Machine-learning estimates, not calculations

{"formula": "α-Al2O3", "sg": "R-3c", "case": "Cu interstitial immediately neighbouring one Mn atom in an interstitial position", "xc": "estimated HSE06", "remark": "shallow levels aren't counted", "-1/-2 thermodynamic level below the CBM [eV]": 0.39}
{"formula": "SiC", "case": "interstitially diffusing As [+3], 4H", "xc": "ML-estimated r2SCAN", "migration enthalpy [eV]": 2.77}
{"formula": "monoclinic HfO2", "sg": "P21/c", "case": "F_O substitutional defect with P occupying one Hf site as its nearest neighbour", "xc": "ML-estimated HSE06", "binding energy of the 0 complex [eV]": 0.56}
{"formula": "wurtzite GaN", "case": "F_N-N_i pair", "xc": "estimated HSE06", "remark": "shallow levels aren't counted", "E_C − ε(+2/+1) [eV]": 2.88}